| formula | symmetry | case | functional | result |
|---|---|---|---|---|
| Ga2S3 | Cc | - | ML-HSE06 | formation energy from the elements -0.78 eV atom⁻¹ |
| Al3 Au1 Ca2(0001) surface | No. 166 | - | ML-r²SCAN+rVV10 | E_surf 1.18 J m⁻² |
| La4 O1 P2 Sb1(010) surface | No. 63 | - | an ML model of the study of adsorption in HSE06 (starting from r²SCAN's structures) | hybrid-DFT (HSE06) adsorption energy for *S -2.41 eV |
| CuMoO4 | I41md | Cu and Mo on each other's sites, charge: 0 | ML-r2SCAN | swap energy ΔE_swap for two nearby atoms 2.33 eV |